# Properties predicted by machine learning for materials that may not exist (not first-principles results)

ML-r2SCAN+rVV10 shifted to the HSE06 gap predicts that CdSrGeSe4 (No. 40) has a refractive index at 589 nm (along c) of 2.84.
ML-r²SCAN predicts that NaLu4TeSe2 (No. 10) has an elastic constant (C33) of 84 GPa.